Calculated results with some random noise added

rutile TiO2, Ag interstitial, q = +1; approximate r2SCAN; diffusion barrier (along [0 0 1]) 0.66 eV